Surrogate-model predictions for known or invented materials:

RhGe<sub>2</sub> in Pa-3 was studied in ML-r2SCAN meta-GGA (remark: without LO-TO splitting), where its maximum zone-center phonon frequency (no LO-TO splitting) equals 222 cm^-1.

Cu<sub>3</sub>Y in Pmmn was studied in ML-r2SCAN meta-GGA (remark: without LO-TO splitting), where its maximum zone-center phonon frequency (no LO-TO splitting) equals 216 cm^-1.

Within ML-r2SCAN meta-GGA, CaMnNbO6 in P312 (remark: without LO-TO splitting) is found to have a maximum zone-center phonon frequency (no LO-TO splitting) of 709 cm^-1.

Within ML-r2SCAN+U, KIrSi<sub>2</sub>S<sub>7</sub> in Pm (remark: without LO-TO splitting) is found to have a maximum zone-center phonon frequency (no LO-TO splitting) of 615 cm^-1.

Lu<sub>2</sub>MoO<sub>6</sub> in P4<sub>2</sub>/mnm was studied in ML-r2SCANh (remark: without LO-TO splitting), where its maximum zone-center phonon frequency (no LO-TO splitting) equals 834 cm^-1.

TmBi<sub>2</sub>Se<sub>4</sub>Br in P4/mmm was studied in ML-r2SCAN meta-GGA (remark: without LO-TO splitting), where its maximum zone-center phonon frequency (no LO-TO splitting) equals 194 cm^-1.

V<sub>5</sub>SbO<sub>15</sub> in P4/n was studied in ML-r2SCAN+rVV10 (remark: without LO-TO splitting), where its maximum zone-center phonon frequency (no LO-TO splitting) equals 1027 cm^-1.

Within ML-r2SCAN meta-GGA, Ba<sub>6</sub>Ru<sub>3</sub>C<sub>14</sub> in P3 (remark: without LO-TO splitting) is found to have a maximum zone-center phonon frequency (no LO-TO splitting) of 1942 cm^-1.